Surrogate-model predictions

Formula, Theory, Remark, Work of separation [J/m²]
Fd-3m LaNi₂(111)/Pm-3m LaZn(110), estimated r²SCAN+rVV10, -, 1.8
P6₃/mmc Be(0001)/F-43m ZnSe(111)B, estimated r²SCAN+rVV10, this method failed a lab check: work of separation, 0.73